Every entry in this file is a machine-learned estimate of what the listed functional would return, not a calculated or measured result. Some random noise has been added.

This section concerns one P atom in place of a host O atom paired with one vanadium atom in an interstitial position at nearest-neighbour distance in Sc2O3, whose defect-pair binding energy (all species neutral, positive for attraction) in surrogate HSE06 is 3.9 eV.
[surrogate HSE06] The neutral-pair binding energy (positive when the pair is more stable than its separate neutral parts) for the nearest-neighbour pair of P on the S sublattice and Bi substituting for S in monolayer WS2 is about 1.2 eV.
The neutral-pair binding energy that surrogate HSE06 assigns to a single Sb atom replacing O adjacent to substitutional Sn on the La site in LaAlO3 (R-3c) is 4.9 eV.
As for C on the B sublattice and a vacant B site on neighbouring sites in zinc-blende BAs, the binding energy (drop in energy from two distant neutral defects to one neutral pair) with surrogate HSE06 comes out at about 1.3 eV.
With the surrogate HSE06 functional, the neutral-pair binding energy for the nearest-neighbour pair of an extra F atom between lattice sites and a single P atom replacing Se in ZnSe works out to 1.3 eV.
The surrogate HSE06 result for the pair binding strength (energy by which the neutral pair lies below its separate neutral constituents) of a pair of adjacent defects in cubic BN comprising substitutional F on the N site and the Sb_N substitutional defect is 0.4 eV.
The entry for the first-neighbour pair formed by one S atom in an interstitial position and H at an interstitial site in SrTiO3 records the surrogate HSE06 defect-pair binding energy (all species neutral, positive for attraction) as 2.4 eV.
Here the neutral complex binding energy for an interstitial S atom with substitutional Sc on the Zn site as its nearest neighbour in ZnTe is given by surrogate HSE06 as about 2.4 eV.
Q: What is the surrogate HSE06 pairwise binding energy for the Co interstitial directly beside the Pd_i defect in SiC (F-43m) (remark: all defects neutral)? A: 2.39 eV.
For reference, the surrogate HSE06 pair binding energy for hafnon, HfSiO4 containing Mn substituting for Si and N occupying one O site as nearest neighbours (remark: all defects neutral) is about 2.2 eV.
Based on surrogate HSE06, the binding energy (cost of moving the two defects far apart, all species neutral) for a pair of adjacent defects in LaAlO3 (R-3c) comprising an interstitial Pd atom and the Cl_i defect is estimated at about 4.43 eV.
Q: What is the surrogate HSE06 neutral-state binding energy for GaP (F-43m) with an interstitial Nb atom sitting right next to Se substituting for P? A: about 0.3 eV.
The surrogate HSE06 result for the binding energy (cost of moving the two defects far apart, all species neutral) of the 1NN complex of Cd on the Ti sublattice with Sc occupying one Sr site in SrTiO3 is about 3.09 eV.
Density functional theory with surrogate HSE06 puts the association energy (energy released on pairing, with all species neutral) for a single Ge atom replacing Si and a single S interstitial side by side in HfSiO4 at 0.85 eV.
In the surrogate HSE06 description of one Mn atom in an interstitial position with one Cr atom in an interstitial position as its nearest neighbour in rutile SnO2, the neutral-pair binding energy is 0.72 eV.
